Mn15ZnTe9S7 (P21/c) / ML-r2SCAN+rVV10 / shear modulus of elasticity: 17.8 GPa